Predictions of a model fitted to DFT for real and hypothetical materials (not calculations).

Formula & Space group & Method & Estimated onset energy in excess of the band gap Eg [eV] \\
\hline
K3B6O10Br & R3m & ML-r²SCAN shifted to the HSE06 gap & 0.12 \\
RbMnCl3 & P4/mbm & ML-r²SCAN+U shifted to the HSE06 gap & 0.19 \\
CsYP2O7 & P21/c & ML-r²SCAN shifted to the HSE06 gap & 0.92 \\
C6H16As2Sb4W & P-1 & ML-r²SCAN+rVV10 shifted to the HSE06 gap & 0.14 \\
Mg7Be16N15 & C2/m & ML-r²SCAN shifted to the HSE06 gap & 0.57 \\
MgGaON & Pca21 & ML-r²SCAN shifted to the HSE06 gap & 0.02 \\
CrO2F2 & P21/c & ML-r²SCAN+rVV10 shifted to the HSE06 gap & 0.05 \\
Na2PbHgF8 & C2/m & ML-r²SCAN shifted to the HSE06 gap & 0.69 \\
K3LaAc2Te6 & C2/m & ML-r²SCAN+rVV10 shifted to the HSE06 gap & 0.49 \\
AgAuF4 & Cmc21 & ML-r²SCAN+rVV10 shifted to the HSE06 gap & 0.14 \\
NpF5 & Fd-3m & ML-r²SCAN+rVV10 shifted to the HSE06 gap & 0.79 \\
Sr2ZrSnO5 & Cmc21 & ML-r²SCAN shifted to the HSE06 gap & 0.48 \\